These calculated values have been blurred a little, so none is exact

1. monoclinic ZrO2 (P21/c), N on O's site next to Ta on Zr's site: approximate HSE06 (remark: N_O–Ta_Zr(+6) may not be converged) ε(+6/+5) referenced to the valence band edge 0.6 eV
2. cubic Sc2O3 (Ia-3), Mg on Sc's site next to interstitial H: approximate HSE06 (+1/0) level measured from the valence band maximum 0.51 eV